Estimated by a model fitted to DFT

According to ML-predicted HSE06, a nearest-neighbor pair of Sn at a Si site and substitutional B on the Si sublattice in 4H-SiC has a complex binding energy, B_Si(0) + Sn_Si(0) → B_Si–Sn_Si(0) of 0.24 eV.
At the ML-HSE06 level, the Ge_Hf-Y_Hf complex in Hf0.5Zr0.5O2 in hafnia's polar orthorhombic form, with Hf and Zr in alternate (001) planes shows a defect-pair binding energy for Ge_Hf(+1) + Y_Hf(0) → Ge_Hf–Y_Hf(+1) of 0.39 eV.
According to estimated HSE06, a Ta atom occupying an In site next to a H interstitial in c-In2O3 has a stabilization energy of the pair in Ta_In(+2) + H_i(+1) → Ta_In–H_i(+3) of -0.59 eV.
At the ML-estimated HSE06 level, Zr on Si's site next to interstitial Na in silicon shows a neutral-state association energy of 0.19 eV.
At the ML-HSE06 level, Zr in place of one La atom paired with a F interstitial in A-La2O3 shows a binding energy in the neutral charge state of 4.33 eV.
According to ML-predicted HSE06, the nearest-neighbour pair of Ba substituting for Hf and Cd at a site normally held by Hf in HfO2 (Pca21) has a reaction energy gain for Ba_Hf(-2) + Cd_Hf(-2) → Ba_Hf–Cd_Hf(-4) of -0.37 eV.
According to surrogate HSE06, one Ge atom in place of a host Al atom as a nearest neighbour of the Cr interstitial in α-Al2O3 has a binding energy (positive if they attract) (Ge_Al(-2) + Cr_i(-1) → Ge_Al–Cr_i(-3)) of 1.34 eV.
According to ML-predicted HSE06, one C atom in an interstitial position and the Cu monovacancy on neighbouring sites in cuprite (Cu2O) has a binding energy (attraction positive) for v_Cu(-1) + C_i(0) → v_Cu–C_i(-1) of 1.67 eV.
According to estimated HSE06, a complex of Na at a Ga site and a H_i interstitial in wurtzite GaN has a neutral-state association energy of 4.42 eV.
According to ML-HSE06, one K atom in an interstitial position in the first coordination shell of the B_C substitutional defect in diamond has a binding energy, neutral complex from neutral partners of 6.54 eV.
According to ML-estimated HSE06, a single Si interstitial in the first coordination shell of Mg on the Ge sublattice in zinc-blende SiGe (an ordered alloy) has an energy gain upon Mg_Ge(0) + Si_i(+2) → Mg_Ge–Si_i(+2) of 2.44 eV.
According to ML-predicted HSE06, an Y_In substitution paired with a phosphorus vacancy in zinc-blende InP (F-43m) has a E_B (neutral) of 0.43 eV.
At the ML-estimated HSE06 level, In on Sn's site next to interstitial Cl in rutile SnO2 shows a binding energy of the neutral pair of 3.07 eV.
According to surrogate HSE06, silver at a silicon site paired with titanium substituting for hafnium in hafnon, HfSiO4 has a pair binding energy at total charge -4 of -0.65 eV.
At the ML-estimated HSE06 level, a nearest-neighbor pair of a vacant Ti site and Ge on the Ti site in antiferrodistortive SrTiO3 shows a neutral-state association energy of 0.07 eV.
At the ML-predicted HSE06 level, the B-on-Ti substitution as a nearest neighbour of one Sc atom in place of a host Ti atom in anatase TiO2 shows an energy released by the reaction B_Ti(0) + Sc_Ti(+1) → B_Ti–Sc_Ti(+1) of 0.93 eV.
According to estimated HSE06, the Fe_Si-Li_i complex in β-Si3N4 (P63/m) has a binding energy at E_F = the valence band's top of -0.05 eV.
According to ML-estimated HSE06, Zr on Ga's site next to interstitial C in beta-Ga2O3 (C2/m) has a charge-neutral pair binding energy of 0.25 eV.
At the ML-estimated HSE06 level, Br replacing an O atom next to S on the O site in B4 ZnO shows a binding energy for Br_O(+1) + S_O(0) → Br_O–S_O(+1) of -0.02 eV.
At the ML-estimated HSE06 level, a complex of As in place of one O atom and a N interstitial in α-quartz SiO2 shows a fixed-charge binding energy for As_O(0) + N_i(0) → As_O–N_i(0) of 2.62 eV.
According to ML-HSE06, P replacing a Se atom beside a Ga atom occupying a W site in 2H-WSe2 (P63/mmc) has a pair binding energy (Ga_W(-1) + P_Se(-1) → Ga_W–P_Se(-2)) of -0.31 eV.